Within ML-HSE06 + spin-orbit coupling, In0.8125Al0.1875P/Ge0.875Sn0.125 on Si0.21875Ge0.78125(110) (remark: this method failed a lab check) is found to have a hole barrier from the first layer into the second of -1.23 eV.
Within ML-r2SCAN, Co60Sc24W16 metallic glass (remark: a learned potential made the glass) is found to have a density of 8.83 g/cm³.
Within ML-r2SCAN, TiPd2Au4 [C2/m, #12] is found to have a bulk modulus of 169 GPa.
Within ML-HSE06, on the structure from r2SCAN+U, MnGeO3 [R3m, #160] is found to have an electronic permittivity of 3.97.
LiSeH [I4/m] was studied in ML-r2SCAN+rVV10, where its energy of formation equals -0.71 eV per atom.
Within ML-r2SCAN+rVV10, tetragonal BaTiO3(110) with a cubic SrF2(111) overlayer (remark: this method failed a lab check) is found to have a work of separation of 1.08 J/m².
Sc3Al4Se [R-3c] was studied in ML-r2SCAN, where its bulk modulus equals 84 GPa.
Within ML-r2SCAN+rVV10, GaSn5Te8Se [R3m, #160] is found to have an estimated band gap of 0.00 eV.